crystal	space group	theory	estimated band gap [eV]
Na$_2$WO$_2$F$_4$	P2$_1$/c, #14	ML-HSE06	5.9